Surrogate-model predictions

- cubic O3Y2 (Ia-3), lanthanum–fluorine defect pair (La_{Y}–F_{O}): ML-predicted HSE06 binding energy (isolated defects minus complex) for (F_{O}–La_{Y})²⁻ formed from F_{O}⁻ + La_{Y}⁻ 0.1 eV
- ordered Hf0.5Zr0.5O2 (Pc), strontium–indium defect pair (Sr_{Hf}–In_{Zr}), alloy with ordered site occupancy: ML-HSE06 binding energy (isolated defects minus complex) for neutral defects 0.59 eV
- wurtzite GaN, nickel–hafnium defect pair (Ni_{Ga}–Hf_{Ga}): surrogate HSE06 (remark: shallow levels aren't counted) trap level E_t − E_v (0/+) 0.48 eV
- wurtzite OZn (P6_3mc), migration of the germanium interstitial, q = 0: ML-predicted r2SCAN migration barrier 0.8 eV
- sinoite (N2OSi2), scandium–oxygen defect pair (Sc_{Si}–O_{N}): ML-HSE06 (remark: shallow levels aren't counted) trap depth E_c − E_t (2-/0) 1.16 eV
- monoclinic HfO2, oxygen–vacancy defect pair (O_{i}–V_{Hf}): surrogate HSE06 binding energy (isolated defects minus complex) for (V_{Hf}–O_{i})⁶⁻ formed from V_{Hf}⁴⁻ + O_{i}²⁻ -0.61 eV
- 4H-SiC (P63mc), Sc on C's site next to interstitial Fe: surrogate HSE06 binding energy (isolated defects minus complex) for (Sc_{C}–Fe_{i})⁻ formed from Sc_{C}⁻ + Fe_{i}⁰ 0.63 eV
- 2H-WS2 (P63/mmc), As on S's site next to Na on W's site: ML-HSE06 binding energy (isolated defects minus complex) for neutral defects 1.19 eV
- bromellite (BeO), sulfur–lutetium defect pair (S_{O}–Lu_{Be}): ML-HSE06 binding energy (isolated defects minus complex) for (Lu_{Be}–S_{O})⁻ formed from Lu_{Be}⁻ + S_{O}⁰ 1.74 eV
- SnO2 (P42/mnm), W migration by the interstitial mechanism, rutile, charge +4: ML-predicted HSE06 migration barrier 1.81 eV
- alpha-quartz SiO2 (P3221), interstitial F next to interstitial O: ML-predicted HSE06 (remark: shallow levels aren't counted) trap level E_t − E_v (3-/-) 5.3 eV
- A-type La2O3, vacancy–potassium defect pair (V_{La}–K_{La}): ML-predicted HSE06 binding energy (isolated defects minus complex) for (K_{La}–V_{La})⁰ formed from K_{La}⁰ + V_{La}⁰ 1.22 eV
- GaP (F-43m), Ag migration by the interstitial mechanism, zinc-blende, charge +2: estimated r2SCAN migration barrier 0.5 eV
- Al2O3 (R-3c), Ge migration by the interstitial mechanism, corundum, charge -2: estimated r2SCAN migration barrier 1.7 eV
- β-Ga2O3 (C2/m), migration of the bismuth interstitial, q = +1: surrogate r2SCAN migration barrier 0.75 eV
- zinc-blende SZn, zirconium–aluminum defect pair (Zr_{Zn}–Al_{Zn}): surrogate HSE06 binding energy (isolated defects minus complex) for neutral defects 0.16 eV
- ordered zinc-blende In0.5Ga0.5As (P-4m2), V_{As}-mediated Si_{As} diffusion, q = 0: surrogate HSE06 migration barrier 2.42 eV
- monoclinic O2Zr (P2_1/c), migration of the nitrogen interstitial, q = -1: ML-estimated r2SCAN migration barrier 2.01 eV
- C (Fd-3m), sodium–copper defect pair (Na_{i}–Cu_{i}): ML-predicted HSE06 binding energy (isolated defects minus complex) for Fermi energy at the valence band edge -0.7 eV
- beta-N4Si3, nitrogen–barium defect pair (N_{i}–Ba_{Si}): ML-estimated HSE06 binding energy (isolated defects minus complex) for (Ba_{Si}–N_{i})²⁻ formed from Ba_{Si}²⁻ + N_{i}⁰ 1.02 eV
- 2H-MoS2, phosphorus–nickel defect pair (P_{Mo}–Ni_{Mo}): estimated HSE06 (remark: shallow levels aren't counted) trap level E_t − E_v (2-/-) 0.92 eV
- diamond cubic Si (Fd-3m), silicon–palladium defect pair (Si_{i}–Pd_{Si}): ML-estimated HSE06 (remark: shallow levels aren't counted) trap level E_t − E_v (-/0) 0.96 eV
- 2H-AlN, aluminum divacancy (V_{Al}–V_{Al}): surrogate HSE06 (remark: shallow levels aren't counted) trap level E_t − E_v (3-/2-) 3.07 eV
- rutile GeO2 (P42/mnm), Mo on Ge's site next to Se on O's site: ML-predicted HSE06 (remark: shallow levels aren't counted) trap level E_t − E_v (2+/4+) 0.23 eV
- C-type O3Sc2, vacancy–rhenium defect pair (V_{Sc}–Re_{Sc}): surrogate HSE06 binding energy (isolated defects minus complex) for (Re_{Sc}–V_{Sc})⁰ formed from Re_{Sc}²⁺ + V_{Sc}²⁻ 2.52 eV
- rutile (O2Ti), tungsten–oxygen defect pair (W_{Ti}–O_{Ti}): estimated HSE06 binding energy (isolated defects minus complex) for Fermi level at the host's own trapped hole's level 0.25 eV
- InGaZnO4 (P2/m), Al on In's site next to Hf on In's site, an ordered alloy: ML-HSE06 binding energy (isolated defects minus complex) for Fermi energy at the conduction band edge 0.09 eV
- bixbyite In2O3 (Ia-3), sulfur–phosphorus defect pair (S_{O}–P_{O}): ML-HSE06 (remark: shallow levels aren't counted) trap level E_t − E_v (5+/7+) 0.59 eV
- zinc-blende GaSb (F-43m), As on Ga's site next to Cl on Sb's site: surrogate HSE06 binding energy (isolated defects minus complex) for Fermi energy at the conduction band edge 1.13 eV
- diamond-cubic Ge, tellurium–sulfur defect pair (Te_{Ge}–S_{Ge}): estimated HSE06 (remark: shallow levels aren't counted) trap level E_t − E_v (0/2+) 0.65 eV
- rhombohedral AlLaO3 (R-3c), lithium–beryllium defect pair (Li_{La}–Be_{La}): ML-estimated HSE06 binding energy (isolated defects minus complex) for neutral defects 1.06 eV
- cuprite (Cu2O), silicon–bromine defect pair (Si_{Cu}–Br_{O}): surrogate HSE06 binding energy (isolated defects minus complex) for Fermi energy at mid-gap 0.53 eV